Estimates from a network trained on simulations for real and hypothetical materials (not calculations).

Calculations on the HfTe₂/HfS₂ monolayer junction with ML-r2SCAN+rVV10 yield an energy per unit area to separate the interface into unrelaxed slabs of 0.22 J/m2.